Surrogate-model predictions

estimated r2SCAN+rVV10 run on Pm-3m TiRe(100) on C2/c BiVO4(010) (remark: this method failed a lab check: work of separation) finished: separation work = 2.46 J/m^2
estimated r2SCAN+rVV10 run on MgO(100) (Fm3̄m) on top of CaMg₂As₂(101̄1) (P3̄m1) finished: separation work = 0.52 J/m^2
estimated r2SCAN+rVV10 run on ZnIn₂Se₄(100) (I4̄) on top of NaBr(100) (Fm3̄m) finished: separation work = 0.16 J/m^2
estimated r2SCAN+rVV10 run on R-3m LiCoO2(10-14) on F-43m ZnS(100) finished: separation work = 0.98 J/m^2
estimated r2SCAN+rVV10 run on ScPd₃(111) (Pm3̄m) on top of Pd₃Sn(100) (Pm3̄m) finished: separation work = 3.41 J/m^2
estimated r2SCAN+rVV10 run on VN(100) (Fm3̄m) on top of YCu₅(101̄0) (P6/mmm) finished: separation work = 2.03 J/m^2
estimated r2SCAN+rVV10 run on CsHgF₃(100) (Pm3̄m) on top of PdS(001) (P4₂/m) finished: separation work = 1.07 J/m^2
estimated r2SCAN+rVV10 run on MoSi₂(001) (I4/mmm) on top of Zr(101̄1) (P6₃/mmc) finished: separation work = 4.07 J/m^2
estimated r2SCAN+rVV10 run on MgB₂(101̄1) (P6/mmm) on top of RuSb₂(010) (Pnnm) (remark: this method failed a lab check: work of separation) finished: separation work = 1.57 J/m^2
estimated r2SCAN+rVV10 run on Ag₂F(011̄1) (P3̄m1) on top of LiGa(110) (Fd3̄m) finished: separation work = 2.15 J/m^2
estimated r2SCAN+rVV10 run on Pt₂Si(100) (I4/mmm) on top of MgSiAs₂(101) (I4̄2d) (remark: this method failed a lab check: work of separation) finished: separation work = 1.86 J/m^2
estimated r2SCAN+rVV10 run on LiPb(112̄0) (R3̄m) on top of KLaS₂(101̄4) (R3̄m) (remark: this method failed a lab check: work of separation) finished: separation work = 0.48 J/m^2
estimated r2SCAN+rVV10 run on Pnma Ni2Ge(001) on Pn-3m Cu2O(110) (remark: this method failed a lab check: work of separation) finished: separation work = 2.55 J/m^2
estimated r2SCAN+rVV10 run on In(001) (I4/mmm) on top of Fe₃Al(110) (Fm3̄m) finished: separation work = 2.22 J/m^2
estimated r2SCAN+rVV10 run on interface between Na(110) and rutile-type MgF₂(101) (remark: this method failed a lab check: a work of adhesion's change between two substrates) finished: ideal work of separation (W_sep) = 0.41 J/m^2
estimated r2SCAN+rVV10 run on P42/mnm TaO2(100) on Pm-3m LaPd3(100) finished: separation work = 1.36 J/m^2
estimated r2SCAN+rVV10 run on Cs₂PtCl₆(100) (Fm3̄m) on top of BaS(100) (Fm3̄m) finished: separation work = 0.17 J/m^2
estimated r2SCAN+rVV10 run on Ti₂O(011̄1) (P3̄m1) on top of Mo(110) (Im3̄m) finished: separation work = 3.86 J/m^2
estimated r2SCAN+rVV10 run on TaN(101̄0) (P6̄2m) on top of Zr₂Ni(110) (I4/mcm) finished: separation work = 4.95 J/m^2
estimated r2SCAN+rVV10 run on V₂C(010) (Pbcn) on top of AgAuF₄(101) (I4/mcm) (remark: this method failed a lab check: work of separation) finished: separation work = 3.95 J/m^2
estimated r2SCAN+rVV10 run on P6/mmm NbB2(10-11) on P42/mnm IrO2(100) finished: separation work = 3.88 J/m^2
estimated r2SCAN+rVV10 run on YRh₂(110) (Fd3̄m) on top of TiSi(001) (Pnma) finished: separation work = 3.71 J/m^2
estimated r2SCAN+rVV10 run on interface between Ag(001) and ilmenite-type MgTiO₃(101̄4) (remark: this method failed a lab check: a work of adhesion's change between two substrates) finished: ideal work of separation (W_sep) = 0.73 J/m^2
estimated r2SCAN+rVV10 run on Fe₂B(001) (I4/mcm) on top of Nb₃Si(100) (P4₂/n) finished: separation work = 4.56 J/m^2